Q: What does ML-r2SCAN+U give for Zn3Fe9O16 [P2]?
A: The predicted band gap is 0.61 eV.

Task: estimate the ML-r²SCAN result for Pd2Ga on Ga2AsP(110).
Answer: interface energy 0.89 J/m²

Q: What does ML-r2SCAN+D4 give for SrY2BeAg2Se3S3 [P-1]?
A: The predicted band gap is 1.84 eV.

Q: What does ML-r2SCAN+rVV10 give for a (110) slab of Np12Si2Br21F3 [P2]?
A: The surface energy is 0.31 J/m2.

Task: estimate the ML-r²SCAN result for VTi14Ge [Cmmm].
Answer: plasma frequency 2.02 eV

Task: estimate the ML-r2SCAN+rVV10 result for Ca8RhAs3Br4 [R-3m].
Answer: hole mass 3.13 m_e

Q: What does ML-HSE give for Na2Al2Sb3 [P2_1/c]?
A: The electronic permittivity is 9.4.

Task: estimate the ML-r²SCAN result for LaAgTi [P4/nmm].
Answer: plasma frequency 3.01 eV